Wherever a method is named below, the value is a machine-learned estimate of what it would give, not a calculation or measurement. Some random noise has been added.

The entry for As at a site normally held by Sc and one Nb atom in place of a host Sc atom on neighbouring sites in Sc2O3 records the ML-predicted HSE06 neutral-pair binding energy (positive when the pair is more stable than its separate neutral parts) as 1.49 eV.
ML-predicted HSE06 predicts the pair binding strength (energy by which the neutral pair lies below its separate neutral constituents) for vanadium at a site normally held by B and vanadium on the B sublattice on neighbouring sites in cubic BN to be about 1.1 eV.
Q: What is the ML-predicted HSE06 pairwise binding energy for the nearest-neighbour configuration of a single Cr atom replacing Mg and substitutional S on the O site in rock-salt MgO (remark: all defects neutral)? A: about 0.6 eV.
Going by ML-predicted HSE06, the defect-pair binding energy for Hf substituting for Y and the Cl-on-O substitution on neighbouring sites in Y2O3 (remark: all defects neutral) should be about 0.8 eV.
Entry for the first-neighbour pair formed by In occupying one Ga site and interstitial Nb in GaAs: ML-predicted HSE06 defect-pair binding energy (all species neutral, positive for attraction) = 0.52 eV.
With ML-predicted HSE06, the neutral-pair binding energy for Ag on the In sublattice in the first coordination shell of Na substituting for Zn in InGaZnO4 is 0.9 eV.
Property: binding energy (neutral pair relative to its separate neutral parts, positive if bound); system: a single vanadium interstitial paired with one Ag atom in place of a host Ga atom at nearest-neighbour distance in GaN (P63mc); ML-predicted HSE06 value: 4.9 eV.
For the binding energy (separated minus paired, all defects neutral) of Ga2O3 (C2/m) containing a single Co interstitial and the Ba-on-Ga substitution as nearest neighbours, ML-predicted HSE06 yields 4.28 eV.
The entry for the 1NN complex of La at a site normally held by Te with a single Cu adatom in monolayer MoTe2 records the ML-predicted HSE06 pair binding strength (energy by which the neutral pair lies below its separate neutral constituents) as 1.8 eV.
Using ML-predicted HSE06, we find that the neutral-state binding energy for one Ag atom in an interstitial position and P at a site normally held by O in adjacent positions in the Hf0.5Zr0.5O2 in hafnia's polar orthorhombic form, with Hf and Zr in alternate (001) planes lattice is 3.5 eV.
The ML-predicted HSE06 number for the binding energy (cost of moving the two defects far apart, all species neutral) of an interstitial Cl atom with Pt on the In sublattice as its nearest neighbour in zinc-blende InP is 0.5 eV.
Turning to a pair of adjacent defects in quartz-type GeO2 comprising the W_Ge substitutional defect and S substituting for O, the ML-predicted HSE06 neutral binding energy (referenced to the two isolated neutral defects, positive if pairing is favoured) amounts to about 0.32 eV.
With the ML-predicted HSE06 functional, the binding energy for Sc at an interstitial site and the Co_Sn substitutional defect in adjacent positions in the litharge-type SnO lattice (remark: all defects neutral) works out to about 1.4 eV.
The predicted defect-defect binding energy for rutile GeO2 containing substitutional Br on the O site and Bi at a site normally held by Ge as nearest neighbours (remark: all defects neutral), using ML-predicted HSE06, is -0.14 eV.
